These calculated values have been blurred a little, so none is exact.

According to approximate r²SCAN, the three-dimensional diffusion barrier (upper limit) for S migration by the interstitial mechanism in ZrSiO4 (I41/amd, zircon-type, charge +2) equals 2.10 eV.
Applied to Mg migration by the interstitial mechanism in HfO2 (P21/c, monoclinic, charge +2), approximate r²SCAN gives the three-dimensional diffusion barrier (upper limit) as 2.71 eV.
System: H migration by the interstitial mechanism in BN (P63/mmc, hexagonal, charge +1); functional: approximate r²SCAN; three-dimensional diffusion barrier (upper limit): about 3.37 eV.
Question: For interstitial hydrogen diffusion in trigonal La2O3 (P-3m1, hexagonal, singly positive), what is the three-dimensional diffusion barrier (upper limit) in approximate r²SCAN? Answer: 0.1 eV.
Within the approximate r²SCAN approximation, the three-dimensional diffusion barrier (upper limit) for interstitial bromine diffusion in tetragonal InGaAs2 (P-4m2, ordered zinc-blende, singly positive) takes the value 1.38 eV.
Going by approximate r²SCAN, the upper limit of the migration energy within the (0 1 0) plane for Co migration by the interstitial mechanism in HfO2 (Pca21, polar orthorhombic, charge +3) (remark: At the highest saddle the closed shell isn't the lowest electronic state; If the spin changes on the way, to 4 unpaired electrons, the barrier in r2SCAN could be as low as 2.86 eV; If the spin changes on the way, to 4 unpaired electrons, the barrier in HSE06 could be as low as 2.84 eV; If the spin changes on the way, to 2 unpaired electrons, the barrier in r2SCAN in the smaller cell could be as low as 3.11 eV) should be about 4.08 eV.
For reference, the approximate r²SCAN three-dimensional diffusion barrier (upper limit) for interstitial bromine diffusion in trigonal SiO2 (P3221, α-quartz, singly negative) (remark: The lowest form's or the saddle's largest moves, in the smaller cell and then in HSE06, add up to over 0.8 Å, so HSE06's value is less sure) is about 1.04 eV.
For interstitial fluorine diffusion in tetragonal GeO2 (P42/mnm, rutile, singly positive), approximate r²SCAN gives the three-dimensional diffusion barrier (upper limit) as 1.98 eV.
For reference, the approximate r²SCAN upper limit of the migration energy within the (1 0 0) plane for Ta migration by the vacancy mechanism in ZrO2 (P21/c, monoclinic, on Zr's site, paired with a vacancy of Zr, charge -3) is about 3.34 eV.
The approximate r²SCAN value of the three-dimensional diffusion barrier (upper limit) for interstitial antimony diffusion in monoclinic Al2O3 (C2/m, θ-phase, net charge +5) is 3.5 eV.
The table lists the approximate r²SCAN upper limit of the migration energy within the (1 0 0) plane for interstitial cobalt diffusion in orthorhombic Si2N2O (Cmc21, orthorhombic, singly positive, unpaired electrons: 2) as 2.95 eV.
The approximate r²SCAN result for the three-dimensional diffusion barrier (upper limit) of interstitial palladium diffusion in tetragonal ZrSiO4 (I41/amd, zircon-type, doubly positive) is 2.59 eV.
Property: three-dimensional diffusion barrier (upper limit); system: interstitial zinc diffusion in monoclinic ZrO2 (P21/c, monoclinic, doubly positive); approximate r²SCAN value: about 1.74 eV.
Checked the approximate r²SCAN upper limit of the migration energy within the (0 0 1) plane for Ge migration by the interstitial mechanism in InGaZnO4 (P2/m, ordered crystalline, charge +4) (remark: In r2SCAN a form with the displaced host atom further from the guest, or the host further rearranged, lies up to 0.9 eV below the lowest compact form) and got about 1.9 eV.
Property: upper limit of the migration energy within the (1 0 0) plane; system: vacancy-assisted diffusion of substitutional chlorine on oxygen sites in monoclinic Ga2O3 (C2/m, β-phase, triply positive) (remark: The guest and the vacancy have formal charges of one sign, so they may repel, and be kept together only by the definition); approximate r²SCAN value: 2.41 eV.
